Predictions of a model fitted to DFT for real and hypothetical materials (not calculations).

Compound  Method  Mass density ρ_m [g cm⁻³]
amorphous As52Al48 oxide  an ML model of a learned potential  3.28
melt-quenched amorphous Ta0.51Si0.38La0.11O2.2  an ML model of a learned potential  5.23
amorphous Ta60Si28Y12 oxynitride with 28% N  an ML model of a learned potential  6.09
melt-quenched amorphous Y0.41Sr0.33Si0.26O1.47  an ML model of a learned potential  4.30
melt-quenched amorphous Si0.93Sc0.07O1.96  an ML model of a learned potential  2.24
amorphous Ge63Si5Sb6Te26  an ML model of a learned potential  5.07
amorphous Y52La34Si14 oxide  an ML model of a learned potential  5.17
amorphous Si55Al37Ti4Y4 oxynitride with 28% N  an ML model of a learned potential  2.85